Machine-learning estimates, not calculations

Calculations on titanium trisulfide (001) deposited on silver hexafluoroantimonate (110) with ML-predicted r2SCAN+rVV10 yield an interface separation energy of 0.2 J m⁻². Calculations on zinc aluminate (100) deposited on lanthanum oxyfluoride (001) with ML-predicted r2SCAN+rVV10 yield an interface separation energy of 2.9 J m⁻². With ML-predicted r2SCAN+rVV10, we obtain for LaCu2(10-10) deposited on AuSn(0001) an interface separation energy of 3.1 J m⁻². With ML-predicted r2SCAN+rVV10, we obtain for nickel monoboride (010) deposited on thallium antimony telluride (10-14) (remark: this method failed a lab check: work of separation) an interface separation energy of 1.1 J m⁻². Calculations on Fm-3m LaS(100) on P63/mmc Er(10-10) with ML-predicted r2SCAN+rVV10 yield an interface separation energy of 1.3 J m⁻². With ML-predicted r2SCAN+rVV10, we obtain for cubic gallium nitride (110) deposited on calcium bromide (110) an interface separation energy of 0.4 J m⁻². Calculations on Co2FeSi(111) deposited on Pt3Ge2(100) with ML-predicted r2SCAN+rVV10 yield an interface separation energy of 4.2 J m⁻². Calculations on HoTl(100) deposited on Y2BiO2(101) with ML-predicted r2SCAN+rVV10 yield an interface separation energy of 2.3 J m⁻². With ML-predicted r2SCAN+rVV10, we obtain for the ruthenium aluminide (110)/rock salt-type niobium nitride (001) interface (remark: this method has passed no lab check, and failed one on pairs that react) a work of interfacial separation per unit area of 3.1 J m⁻². Calculations on LaPb3(100) deposited on osmium(10-11) with ML-predicted r2SCAN+rVV10 yield an interface separation energy of 3.2 J m⁻². Calculations on gallium arsenide (111)B deposited on tin diselenide (0001) with ML-predicted r2SCAN+rVV10 yield an interface separation energy of 0.4 J m⁻². Calculations on sodium iodide (100) deposited on rubidium chloride (100) with ML-predicted r2SCAN+rVV10 yield an interface separation energy of 0.3 J m⁻².